A fitted model's guesses for known or invented materials (not calculations).

MgInPTe (Pca21)
functional: ML-r2SCAN+rVV10
effective mass of holes: 0.75 m_0

tetragonal PbTiO3(210) on top of HfSi(110)
functional: ML-r2SCAN+rVV10
remark: this method failed a lab check
work of separation: 2.09 J/m^2